Properties predicted by machine learning for real and hypothetical materials (not first-principles results)

## Y2GeCl2 in R-3m, No. 166
ML-r2SCAN+rVV10 results
effective mass of electrons in the (001) plane: 0.29 m_e

## Cd3Ge3N4 in P2
ML-r2SCAN results
magnetic moment: 0.000 μ_B/atom